These calculated values have been blurred a little, so none is exact

As_{Ge}–H_{i} in tetragonal germanium(IV) oxide was studied in approximate hybrid DFT (HSE06), where its pair binding energy for neutral pair from neutral constituents (positive if bound) equals 1.1 eV.
As on N's site next to P on N's site in wurtzite GaN in P63mc was studied in approximate hybrid DFT (HSE06), where its pair binding energy for (As_{N}–P_{N}) (q = +2) from As_{N} (q = +1) + P_{N} (q = +1) (positive if bound) equals 1.13 eV.
Ta on Zr's site next to interstitial O in monoclinic ZrO2 in P21/c was studied in approximate hybrid DFT (HSE06), where its pair binding energy for (Ta_{Zr}–O_{i}) (q = -1) from Ta_{Zr} (q = +1) + O_{i} (q = -2) (positive if bound) equals 0.34 eV.
Within approximate hybrid DFT (HSE06), Ba_{Hf}–Si_{Hf} in baddeleyite-type hafnium(IV) oxide (remark: the host may rearrange around Ba_Hf–Si_Hf(0); the host may rearrange around Ba_Hf(0)) is found to have a pair binding energy for neutral pair from neutral constituents (positive if bound) of 1.73 eV.
C_{Al}–Y_{Al} in sapphire (aluminum(III) oxide) was studied in approximate hybrid DFT (HSE06), where its pair binding energy for (C_{Al}–Y_{Al}) (q = 0) from C_{Al} (q = 0) + Y_{Al} (q = 0) (positive if bound) equals 0.67 eV.
Within approximate hybrid DFT (HSE06), O on P's site next to Sn on In's site in zinc-blende InP in F-43m is found to have a pair binding energy for (O_{P}–Sn_{In}) (q = 0) from O_{P} (q = 0) + Sn_{In} (q = +1) + e⁻ (positive if bound) of 0.7 eV.
B_{Si}–V_{Si} in zinc-blende SiGe (atomically ordered alloy) was studied in approximate hybrid DFT (HSE06) (remark: B_Si–v_Si can rearrange into a lower defect; B_Si(-1) can rearrange into a lower defect), where its pair binding energy for (B_{Si}–V_{Si}) (q = -2) from B_{Si} (q = -1) + V_{Si} (q = -1) (positive if bound) equals -0.3 eV.
Within approximate hybrid DFT (HSE06), Cl_{S}–V_{W} in tungstenite (tungsten(IV) sulfide) in P63/mmc is found to have a pair binding energy for (Cl_{S}–V_{W}) (q = -1) from Cl_{S} (q = +1) + V_{W} (q = -2) (positive if bound) of 2.38 eV.
Ti_{Hf}–Y_{Zr} in hafnium zirconate (HfZrO4) in Pc (atomically ordered alloy) was studied in approximate hybrid DFT (HSE06), where its pair binding energy for (Ti_{Hf}–Y_{Zr}) (q = -3) from Ti_{Hf} (q = -2) + Y_{Zr} (q = -1) (positive if bound) equals -0.3 eV.
C_{Si}–Ga_{Si} in 4H-carborundum was studied in approximate hybrid DFT (HSE06), where its pair binding energy for (C_{Si}–Ga_{Si}) (q = -1) from C_{Si} (q = 0) + Ga_{Si} (q = -1) (positive if bound) equals -0.07 eV.
Ge_{Si}–V_{Si} in β-trisilicon tetranitride in P63/m was studied in approximate hybrid DFT (HSE06) (remark: Ge_Si–v_Si can rearrange into a lower defect; v_Si can rearrange into a lower defect), where its pair binding energy for Fermi energy at the valence band edge (positive if bound) equals 0.32 eV.
Ga_{Si}–Li_{i} in alpha-quartz silicon(IV) oxide in P3221 was studied in approximate hybrid DFT (HSE06) (remark: Ga_Si–Li_i can rearrange into a lower defect), where its pair binding energy for Fermi energy at the valence band edge (positive if bound) equals 0.19 eV.
Li_{Al}–H_{i} in wurtzite aluminium nitride was studied in approximate hybrid DFT (HSE06), where its pair binding energy for Fermi energy at the valence band edge (positive if bound) equals 0.94 eV.
C_{Si}–F_{i} in diamond cubic elemental silicon in Fd-3m was studied in approximate hybrid DFT (HSE06), where its pair binding energy for (C_{Si}–F_{i}) (q = -1) from C_{Si} (q = 0) + F_{i} (q = -1) (positive if bound) equals 0.25 eV.
Within approximate hybrid DFT (HSE06), P_{Ge}–V_{Ge} in alpha-germanium is found to have a pair binding energy for (P_{Ge}–V_{Ge}) (q = -1) from P_{Ge} (q = +1) + V_{Ge} (q = -2) (positive if bound) of 1.11 eV.
S_{N}–Si_{B} in c-boron nitride was studied in approximate hybrid DFT (HSE06), where its pair binding energy for (S_{N}–Si_{B}) (q = 0) from S_{N} (q = +1) + Si_{B} (q = -1) (positive if bound) equals 0.68 eV.